Predictions of a model fitted to DFT:

melt-quenched amorphous Si18Sb7Te52Se23 / ML-r2SCAN meta-GGA (remark: a learned potential made the glass) / static relative permittivity εr: 15.4
amorphous Si38S26Te36 / ML-r2SCAN meta-GGA (remark: a learned potential made the glass) / static relative permittivity εr: 7.9
melt-quenched amorphous La0.6Al0.4O0.863N0.425 / ML-r2SCAN meta-GGA (remark: a learned potential made the glass) / static relative permittivity εr: 21.9
melt-quenched amorphous Si0.43Al0.4B0.17O0.986N0.486 / ML-r2SCAN meta-GGA (remark: a learned potential made the glass) / static relative permittivity εr: 6.81
melt-quenched amorphous 48.8Na2O·42.5SiO2·8.7Al2O3 / ML-r2SCAN meta-GGA (remark: a learned potential made the glass) / static relative permittivity εr: 6.77
amorphous La51Si49 oxynitride with 19% N / ML-r2SCAN meta-GGA (remark: a learned potential made the glass) / static relative permittivity εr: 16.3
melt-quenched amorphous 51.7Bi2O3·20.7Nb2O5·27.6HfO2 / ML-r2SCAN meta-GGA (remark: a learned potential made the glass) / static relative permittivity εr: 26.8
melt-quenched amorphous 46.2TiO2·18.3Nb2O5·35.5SiO2 / ML-r2SCAN meta-GGA (remark: a learned potential made the glass) / static relative permittivity εr: 14.8